Machine-learning estimates, not calculations

cubic ZrRh3(110) on rhombohedral NaYS2(10-14) was studied in surrogate r2SCAN+rVV10 (remark: this method failed a lab check: work of separation), where its work of separation (WoS) equals 2.03 J m-2.
Within surrogate r2SCAN+rVV10, cubic LiTl(111) on rhombohedral Y2C(0001) is found to have a work of separation (WoS) of 1.8 J m-2.
V(110) on MgTiO3(10−14) was studied in surrogate r2SCAN+rVV10 (remark: this method failed a lab check: a work of adhesion's change between two substrates), where its interfacial cleavage energy equals 2.21 J m-2.
Within surrogate r2SCAN+rVV10, hexagonal Hf5Ge3(10-11) on trigonal Ni2In3(0001) is found to have a work of separation (WoS) of 2.46 J m-2.
Within surrogate r2SCAN+rVV10, tetragonal CoGa3(001) on cubic LuS(100) is found to have a work of separation (WoS) of 1.96 J m-2.
Within surrogate r2SCAN+rVV10, orthorhombic Ga(111) on hexagonal LaZn5(10-10) is found to have a work of separation (WoS) of 2.32 J m-2.
Within surrogate r2SCAN+rVV10, cubic CaF2(110) on cubic KMgH3(100) is found to have a work of separation (WoS) of 0.59 J m-2.
Within surrogate r2SCAN+rVV10, TiAl(101) on TiO2-ended SrTiO3(001) (cubic perovskite structure) (remark: this method failed a lab check: a work of adhesion's change between two substrates) is found to have an interfacial cleavage energy of 2.16 J m-2.
Within surrogate r2SCAN+rVV10, TaN(10-10) (P-6m2) on cubic Co2MnGe(111) is found to have a work of separation (WoS) of 2.93 J m-2.
Within surrogate r2SCAN+rVV10, cubic YbPd(111) on hexagonal YSi2(10-10) is found to have a work of separation (WoS) of 2.89 J m-2.
hexagonal MoS2(0001) on cubic RbCl(110) was studied in surrogate r2SCAN+rVV10, where its work of separation (WoS) equals 0.24 J m-2.
orthorhombic Ir2Si(100) on W(110) (Im-3m) was studied in surrogate r2SCAN+rVV10, where its work of separation (WoS) equals 5.49 J m-2.
orthorhombic Zr2Se(010) on cubic Co(110) was studied in surrogate r2SCAN+rVV10, where its work of separation (WoS) equals 3.79 J m-2.
Within surrogate r2SCAN+rVV10, I-42d AgAlSe2(101) on F-43m CdS(110) is found to have a work of separation (WoS) of 0.46 J m-2.
tetragonal WSi2(001) on cubic LaMg(100) was studied in surrogate r2SCAN+rVV10, where its work of separation (WoS) equals 3.12 J m-2.
Within surrogate r2SCAN+rVV10, Sn(100) on KCl(110) (remark: this method failed a lab check: a work of adhesion's change between two substrates) is found to have an interfacial cleavage energy of 0.31 J m-2.